Machine-learning estimates, not calculations

{"formula": "tantalum disilicide (101̄1) (P6₄22) grown on HfW₂(111) (Fd3̄m)", "xc": "surrogate r2SCAN+rVV10", "work of separation [J/m²]": 4.8}
{"formula": "indium(110) (I4/mmm) grown on zirconium(101̄0) (P6₃/mmc)", "xc": "surrogate r2SCAN+rVV10", "work of separation [J/m²]": 2.51}
{"formula": "germanium selenide (100) (Pnma) grown on scandium borate (101̄4) (R3̄c)", "xc": "surrogate r2SCAN+rVV10", "work of separation [J/m²]": 0.39}
{"formula": "Cmcm LaRh(010) on Pnnm FeP2(101)", "xc": "surrogate r2SCAN+rVV10", "remark": "this method failed a lab check: work of separation", "work of separation [J/m²]": 2.9}
{"formula": "LaNi₂(111) (Fd3̄m) grown on tin monosulfide (100) (Pnma)", "xc": "surrogate r2SCAN+rVV10", "remark": "this method failed a lab check: work of separation", "work of separation [J/m²]": 1.93}
{"formula": "P63/mcm Zr5Si3(10-10) on P-4m2 AlGaAs2(112) [zincblende (110)]", "xc": "surrogate r2SCAN+rVV10", "remark": "this method failed a lab check: work of separation", "work of separation [J/m²]": 2.52}
{"formula": "molybdenum dioxide (100) (P4₂/mnm) grown on cobalt(110) (Fm3̄m)", "xc": "surrogate r2SCAN+rVV10", "work of separation [J/m²]": 1.83}
{"formula": "La₂TiO₅(001) (Pnma) grown on strontium tungstate (001) (I4₁/a)", "xc": "surrogate r2SCAN+rVV10", "work of separation [J/m²]": 1.16}